Machine-learning estimates, not calculations

{"compound": "α-Al2O3", "system": "complex of arsenic substituting for aluminum and an iron interstitial", "method": "ML-HSE06", "remark": "shallow levels aren't counted", "location of ε(+5/+4) above the valence band edge [eV]": 0.85}